Neural-network predictions (not calculations):

When Y6CTe2 (P2_1/c, #14) is calculated with ML-r²SCAN+rVV10, the shear modulus μ is 33.4 GPa.
We ran ML-r²SCAN on NdSmAg6S4Cl4 (R-3m) (remark: 4f levels left out) and found that its predicted bandgap is 1.89 eV.
When Mn3Se (P42/nbc) is calculated with ML-r²SCAN, the direction-averaged coefficient of linear thermal expansion (CLTE) at room temperature is 21.0 10⁻⁶/K.
We ran ML-HSE06 on BaAu2(SeO4)4 (C2/m, #12) and found that its predicted bandgap is 3.81 eV.
We ran ML-r²SCAN on FeRh2Ru9 (P4/mmm, #123) and found that its plasma energy ħω_p is 4.89 eV.
We ran ML-r²SCAN on ZnBeS2 (F-43m, #216) and found that its conduction-band effective mass is 0.42 mₑ.
When amorphous SiO2/HfO2 with a mixed-oxide dipole layer (75% Sr, 25% Ti) is calculated with ML-r²SCAN (remark: a learned potential made the glass; this method failed a lab check; the HfO2 is largely crystalline), the shift in threshold voltage is -0.921 V.
When amorphous 25.8Al2O3·51.6MgO·22.6SiO2 is calculated with an ML model of a learned potential, the specific mass is 2.77 g/cm³.
When CaYbH2Zn2 (R3, #146) is calculated with ML-HSE06, the predicted bandgap is 0.27 eV.
We ran ML-HSE06 on Pb15SbS32 (C2, #5) and found that its predicted bandgap is 0.13 eV.
We ran ML-r²SCAN on In-doped Al at 400 K and found that its Gibbs free energy of grain boundary segregation is -0.52 eV.
When La3Zr4Cu8Au (P4/mmm) is calculated with ML-r²SCAN, the plasma energy ħω_p is 3.44 eV.
We ran an ML model of the study of adsorption in HSE06 (starting from r²SCAN's structures) on the (201) surface of Ti3Nb4B2C3 (C2/m) and found that its HSE06 adsorption energy of S is -3.62 eV.
We ran an ML model of a learned potential on amorphous As47Te20Se33 and found that its specific mass is 4.66 g/cm³.
We ran ML-r²SCAN on AlNb2 (I4/mmm, #139) and found that its plasma energy ħω_p is 4.85 eV.
We ran ML-r²SCAN on LaCrTeO6 (P-31c, #163) and found that its ε_s is 14.2.
We ran ML-DD-RSH-CAM with spin-orbit coupling on Ba8Ca18HgO27 (R-3m, #166) and found that its predicted bandgap is 4.68 eV.
We ran ML-r²SCAN+rVV10 with HSE06 band edges on cubic LiCl(100)/rhombohedral CaGa2As2(11-20) and found that its valence band offset of LiCl with respect to CaGa2As2 is -5.20 eV.
We ran ML-r²SCAN on ScGa21FeAu2 (P4/mmm, #123) and found that its ΔH_f is -0.03 eV per atom.
When HfGeON2 (P3, #143) is calculated with ML-r²SCAN, the bulk modulus K is 200 GPa.
When Nb2PSe2 (P63/mmc) is calculated with ML-r²SCAN, the predicted bandgap is 0.00 eV.
When V and Ru on each other's sites in V3Ru (P-6m2) (charge: 0) is calculated with ML-r²SCAN, the E_f (close antisite pair) is -0.07 eV.
When Ba3BN3 (Cmcm, #63) is calculated with ML-r²SCAN, the conduction-band effective mass is 0.58 mₑ.
When Ag2CuInS4 (I-4, #82) is calculated with ML-r²SCAN (remark: without LO-TO splitting), the highest phonon wavenumber at q = 0 (without LO–TO splitting) is 317 cm^-1.